Machine-learning estimates, not calculations

Within ML-hybrid DFT (HSE06), the (Ta_Hf + Se_O) complex in monoclinic hafnium(IV) oxide [P21/c] (remark: shallow levels aren't counted) is found to have a (1+/3+) CTL above the VBM of 1.56 eV.
The (Fe_i + Mg_Ti) complex in rutile titanium(IV) oxide was studied in ML-estimated hybrid DFT (HSE06), where its E_bind for Mg_Ti^2- + Fe_i^0 → (Mg_Ti–Fe_i)^2- (> 0 is attractive) equals 0.18 eV.
Interstitial germanium (Ge_i) diffusion in zinc blende indium monophosphide (neutral charge state) was studied in surrogate DFT (r2SCAN), where its migration barrier equals 0.83 eV.
Interstitial molybdenum (Mo_i) diffusion in zinc blende ZnS (4+ charge state) was studied in ML-DFT (r2SCAN), where its migration barrier equals 1.51 eV.
The (K_i + Fe_Al) complex in corundum (aluminum(III) oxide) was studied in estimated hybrid DFT (HSE06) (remark: shallow levels aren't counted), where its (1−/0) CTL above the VBM equals 6.8 eV.
Interstitial chromium (Cr_i) diffusion in garnet Y3Al5O12 (3+ charge state) was studied in estimated DFT (r2SCAN), where its migration barrier equals 1.17 eV.
Within ML-estimated hybrid DFT (HSE06), Si on Al's site next to Y on La's site in rhombohedral LaAlO3 [R-3c] is found to have an E_bind for Si_Al^1+ + Y_La^0 → (Si_Al–Y_La)^1+ (> 0 is attractive) of 0.02 eV.
Within surrogate hybrid DFT (HSE06), the (K_i + Zr_Hf) complex in ordered Hf0.5Zr0.5O2 [Pc] (an ordered alloy) is found to have an E_bind for Fermi level at the host's own trapped hole's level (> 0 is attractive) of 0.09 eV.
Within surrogate hybrid DFT (HSE06), the (C_i + S_O) complex in monoclinic zirconium(IV) oxide (remark: shallow levels aren't counted) is found to have a (1+/4+) CTL below the CBM of 2.34 eV.
The (C_i + Mo_In) complex in bixbyite diindium trioxide was studied in ML-predicted hybrid DFT (HSE06), where its E_bind for Mo_In^1+ + C_i^2+ → (Mo_In–C_i)^3+ (> 0 is attractive) equals 0.08 eV.
Within ML-hybrid DFT (HSE06), the (Cr_i + Nb_In) complex in InGaZnO4 (indium gallium zinc oxide) [P2/m] (an ordered alloy) is found to have an E_bind for Nb_In^2+ + Cr_i^1+ → (Nb_In–Cr_i)^3+ (> 0 is attractive) of -0.57 eV.
Within ML-DFT (r2SCAN), interstitial scandium (Sc_i) diffusion in zinc blende ZnSe (3+ charge state) is found to have a migration barrier of 1.36 eV.
Within ML-estimated hybrid DFT (HSE06), the (Cl_C + Cl_C) complex in 3C-carborundum (remark: shallow levels aren't counted) is found to have a (1+/2+) CTL above the VBM of 2 eV.
Within ML-estimated hybrid DFT (HSE06), the (Te_As + P_In) complex in CuAu-I ordered In0.5Ga0.5As [P-4m2] (an ordered alloy) is found to have an E_bind for EF = Ev + Eg/2 (> 0 is attractive) of 0.11 eV.
Within estimated hybrid DFT (HSE06), the (O_N + Nb_Si) complex in β-trisilicon tetranitride [P63/m] is found to have an E_bind for Nb_Si^0 + O_N^0 → (Nb_Si–O_N)^0 (> 0 is attractive) of 1.75 eV.
Interstitial sulfur (S_i) diffusion in cuprite red copper oxide (neutral charge state) was studied in ML-predicted hybrid DFT (HSE06), where its migration barrier equals 0.7 eV.